These calculated values have been blurred a little, so none is exact

monoclinic hafnium oxide, S–Mg complex (S_O–Mg_Hf); approximate HSE06; binding energy (positive if they attract) (Mg_Hf(-2) + S_O(+4) → Mg_Hf–S_O(+2)): 3.77 eV
alpha-alumina, vacancy–C complex (V_Al–C_Al); approximate HSE06 (remark: v_Al can rearrange into a lower defect); binding energy (positive if they attract) (C_Al(+1) + v_Al(-2) → C_Al–v_Al(-1)): 2.5 eV
monoclinic gallium oxide, C–Be complex (C_O–Be_Ga); approximate HSE06; binding energy (positive if they attract) (Be_Ga(-1) + C_O(0) → Be_Ga–C_O(-1)): -0.72 eV
HfZrO4 in Pc, Al on Zr's site next to N on O's site, an ordered alloy; approximate HSE06; binding energy (positive if they attract) (Fermi level at mid-gap): -0.63 eV